Al0.5625Ga0.4375As0.9375Sb0.0625/Hg0.3125Mg0.6875S on InP(001) by ML-HSE06 + spin-orbit coupling (remark: this method failed a lab check) => valence band lineup (Al0.5625Ga0.4375As0.9375Sb0.0625 measured from Hg0.3125Mg0.6875S) 1.5 eV
In0.125Ga0.875As0.8125P0.1875/Ge heterojunction, strained to Si (001) by ML-HSE06 + spin-orbit coupling (remark: this method failed a lab check) => valence band lineup (In0.125Ga0.875As0.8125P0.1875 measured from Ge) -0.6 eV